crystal	space group	functional	K/G
Hf1 Mn4 Si3 Sr2	P-4m2	ML-r2SCAN	1.39
Cu3Au-type PaIr3	-	ML-r2SCAN	2.11
As1 Ga1 La1 Sr1	F-43m	ML-r2SCAN	2.00
B3 Ca3 Fe1 Hf2 Rh7 Zn6	P4/mmm	ML-r2SCAN	1.94
Hf3NH4	R-3m	ML-r2SCAN	2.60
Ge2 Se6 Ta1	C2/m	ML-r2SCAN+rVV10	1.70
Co2 Hf1 Nb3	P3m1	ML-r2SCAN	3.25
Mn2 Mo1 Ru9	P4/mmm	ML-r2SCAN	1.72
Ir1 Mg2 Ni1	Fm-3m	ML-r2SCAN	2.04
MgCd7Si8Te24	I-42d	ML-r2SCAN+rVV10	2.02
Pd1 Pt1 Zn1	Pm	ML-r2SCAN	3.11
LiEu4B3N6	Im-3m	ML-r2SCAN	1.94